Machine-learning estimates, not calculations

With ML-predicted HSE06, we obtain for an extra Be atom between lattice sites with interstitial O as its nearest neighbour in α-quartz SiO2 (remark: shallow levels aren't counted) a (+1/0) level measured from the valence band maximum of 3.59 eV.
Calculations on the P_Ge-S_Si complex in SiGe, ordered as zinc blende (the real alloy is random) with ML-predicted HSE06 (remark: shallow levels aren't counted) yield a thermodynamic +1/0 level above the valence band of 0.92 eV.
Calculations on W on the Zr sublattice and Ba on the Zr sublattice on neighbouring sites in monoclinic ZrO2 with surrogate HSE06 yield a binding energy of the complex formed via Ba_Zr(+1) + W_Zr(+2) → Ba_Zr–W_Zr(+3) of -0.17 eV.
With ML-HSE06, we obtain for the Li_Hf substitutional defect in the first coordination shell of one H atom in an interstitial position in monoclinic HfO2 a complex binding energy with E_F at the conduction band's bottom of -0.28 eV.
With ML-HSE06, we obtain for a nearest-neighbor pair of Y replacing a Ga atom and C substituting for N in wurtzite GaN a binding energy when E_F lies at the valence band's top of 0.85 eV.
With surrogate HSE06, we obtain for the Cd_Hf-Ta_Zr complex in Hf0.5Zr0.5O2 in hafnia's polar orthorhombic form, with Hf and Zr in alternate (001) planes (remark: shallow levels aren't counted) a ε(+2/+1) − E_V of 0.38 eV.
With ML-predicted HSE06, we obtain for In on Zn's site next to a vacancy of Zn in zinc-blende ZnSe (remark: shallow levels aren't counted) a thermodynamic charge transition level (0/-1) from the valence band of 0.39 eV.
With surrogate r2SCAN, we obtain for P atom at an interstitial site carrying total charge +5 in zinc-blende CdTe a hopping barrier for long-range diffusion of 1.72 eV.
Calculations on the O_C-Te_Si complex in 4H-SiC with estimated HSE06 (remark: shallow levels aren't counted) yield a ε(+2/+1) above the valence band maximum of 2.18 eV.
Calculations on P_O with a neighbouring V_O with charge +1 in hafnon, HfSiO4 with estimated r2SCAN yield a migration energy of 2.53 eV.
Calculations on interstitial O as a nearest neighbour of Cu substituting for In in c-In2O3 with surrogate HSE06 (remark: shallow levels aren't counted) yield a distance of the 0/-1 level below the conduction band of 0.79 eV.
With ML-predicted HSE06, we obtain for a single Y atom replacing Al with one F atom in an interstitial position as its nearest neighbour in α-Al2O3 (remark: shallow levels aren't counted) a +1/0 ionization level above the VBM of 0.77 eV.
With estimated HSE06, we obtain for N on the As site paired with a As vacancy carrying total charge -1 in zinc-blende AlAs a migration energy of 2.63 eV.
Calculations on Cl interstitial, q = +3 in ZnS (zinc-blende) with estimated HSE06 yield a migration barrier of 1.35 eV.
With ML-hybrid DFT (HSE06), we obtain for a Be substitutional adjacent to an interstitial vanadium atom in diamond cubic silicon (space group Fd3̄m, No. 227) (remark: shallow levels aren't counted) a (+1/0) donor level above the valence band of 0.15 eV.
With ML-predicted HSE06, we obtain for Be on In's site next to Si on In's site in InGaZnO4 (space group P2/m) (an ordered alloy) (remark: shallow levels aren't counted) a transition level for +1/0 relative to the VBM of 0.68 eV.